Task: estimate the ML-r2SCAN meta-GGA result for a dilute P solute in Sn (space group Fm-3m).
Answer: heat of solution from its element 0.70 eV

Q: What does ML-r²SCAN+rVV10 give for F-43m GaP(110) on Fm-3m VN(100), fit 2 (remark: this method failed a lab check)?
A: The work of separation is 0.78 J/m².

Task: estimate the ML-r²SCAN+rVV10 with HSE06 band edges result for the AlAs(110) (F-43m)/PbCl2(100) (Pnma) heterointerface.
Answer: valence offset (film less substrate) 2.35 eV

Q: What does ML-r²SCAN+rVV10 give for a LaTe(100) (Fm-3m)/SrF2(110) (Fm-3m) stack (remark: this method failed a lab check)?
A: The work of separation is 0.55 J/m².

Q: What does ML-r²SCAN+rVV10 give for a Na2S(110) (Fm-3m)/BaPdS2(110) (Cmcm) stack, coincidence cell 2 (remark: this method failed a lab check)?
A: The work of separation is 0.52 J/m².

Q: What does ML-r2SCAN meta-GGA give for the yttrium titanium lanthanum phosphide Y2TiLaP (space group P4/mmm)?
A: The plasma frequency is 2.17 eV.

Task: estimate the ML-r2SCAN meta-GGA result for SrTiN2 (space group Pna21).
Answer: bulk modulus 104 GPa

Task: estimate the ML-r2SCAN meta-GGA result for I in Co at 450 K.
Answer: free energy of segregation to grain boundaries -1.29 eV

Q: What does ML-HSE06 hybrid DFT give for S2Sc2Te (space group Fdd2)?
A: The electronic permittivity is 8.1.

Task: estimate the ML-r2SCAN meta-GGA result for the interface between crystalline TaTi and a-HfO2, with 2 interfacial O atoms per nm² (remark: a learned potential made the glass; this method failed a lab check).
Answer: effective work function 3.71 eV

Q: What does ML-r2SCAN meta-GGA give for a neutral vacant Br site in cesium zinc bromide Cs3ZnBr5 (space group I4/mcm) (Br-rich conditions)?
A: The formation energy is 3.29 eV.

Q: What does ML-HSE06 hybrid DFT give for a Cr3O16Sb5(0 0 1) slab (space group Cc) (from the bulk band edges)?
A: The ionization potential is 6.54 eV.

Q: What does ML-r²SCAN+rVV10 give for Au(111) bonded to PdSi(011) (remark: this method failed a lab check)?
A: The work of separation is 2.39 J/m².

Task: estimate the ML-r²SCAN with HSE06 band edges result for Cl on O's site in SrSnO3 (space group Pnma) (in the growth that favours it most) (remark: further charges may be stable).
Answer: formation energy with Fermi level in mid gap 1.49 eV

Q: What does ML-r²SCAN+rVV10 with HSE06 band edges give for the LiF(100) (Fm-3m)/ZnIn2O4(110) (Fd-3m) heterointerface?
A: The valence offset (film less substrate) is -2.53 eV.

Task: estimate the ML-r2SCAN meta-GGA result for La4PdTi intermetallic (space group C2/c).
Answer: formation energy -0.18 eV/atom

Task: estimate the ML-r²SCAN+rVV10 result for As3F10H5Sb2 (space group C2/c).
Answer: hole mass 3.6 m_e

Q: What does ML-r²SCAN+rVV10 give for Sc3Au2Pd (space group P-3m1)?
A: The estimated band gap is 0.00 eV.

Q: What does ML-r²SCAN+rVV10 with HSE06 band edges give for Co(0001) bonded to zinc blende-type SiC(110)?
A: The electron barrier is 0.56 eV.

Q: What does ML-r2SCAN meta-GGA give for the lanthanum nickel ruthenium oxide La2NiRuO6 (space group R-3) (remark: without LO-TO splitting)?
A: The highest zone-center phonon is 673 cm-1.

Q: What does ML-r2SCAN meta-GGA give for O5SeZr (space group P-1) (remark: without LO-TO splitting)?
A: The highest zone-center phonon is 979 cm-1.

Task: estimate the ML-r²SCAN+rVV10 result for a Mn2SSe(1 1 0) slab (space group I-42d).
Answer: ionization potential 5.89 eV

Q: What does ML-r²SCAN+rVV10 with HSE06 band edges give for the PbTiO3(210) (P4mm)/NaBr(100) (Fm-3m) heterointerface?
A: The valence offset (film less substrate) is 0.91 eV.

Task: estimate the ML-DFT (PBEsol) result for the (1 1 1) facet of zirconium germanide ZrGe2 (space group Cmcm).
Answer: work function 4.22 eV